{"compound": "SrMnWO6", "space_group": "P-1", "method": "ML-r2SCAN+U and HSE06", "static dielectric constant ε_0": 14.6}
{"compound": "Ti2PoO6", "space_group": "No. 5", "method": "ML-r²SCAN", "bulk modulus B_0 [GPa]": 117}
{"compound": "SbCuOSe", "space_group": "P4/nmm", "system": "Cu and Sb on each other's sites, charge: 0", "method": "ML-r²SCAN", "formation energy of a close antisite pair [eV]": 1.77}
{"compound": "Cd(0001) deposited on Li2CO3(001)", "method": "ML-r2SCAN+rVV10", "remark": "this method failed a lab check", "work of separation [J m⁻²]": 0.32}